Estimated by a model fitted to DFT

[ML-estimated HSE06] alpha-Al2O3 in R-3c, Sn on Al's site next to Sr on Al's site: fixed-charge binding energy (q = +1) = 0.31 eV
[ML-predicted HSE06] HfSiO4 in I41/amd, I in place of one O atom paired with W on the Si site (remark: shallow levels aren't counted): E_C − ε(+2/+1) = 3.72 eV
[surrogate HSE06] wurtzite GaN, V_Ga vacancy paired with interstitial copper (remark: shallow levels aren't counted): position of the +2/+1 level above the VBM = 0.03 eV
[surrogate HSE06] zinc-blende AlAs in F-43m, Be on Al's site next to interstitial Fe: reaction energy gain for Be_Al(-1) + Fe_i(+2) → Be_Al–Fe_i(+1) = 1.12 eV
[estimated HSE06] wurtzite ZnO in P63mc, Si substituting for O directly beside Ba occupying one Zn site: charge-neutral pair binding energy = 0.08 eV
[ML-predicted HSE06] polar orthorhombic HfO2, 1NN complex of an empty O lattice site with the I_O substitutional defect (remark: shallow levels aren't counted): +2/+1 level relative to the VBM = 3.92 eV
[ML-estimated HSE06] α-quartz SiO2, As on the O sublattice immediately neighbouring a single K interstitial: binding energy of the pair in charge state +2 = -0.57 eV
[estimated HSE06] diamond cubic Si in Fd-3m, F_i-Li_i pair (remark: shallow levels aren't counted): thermodynamic +2/0 level above the valence band = 0.29 eV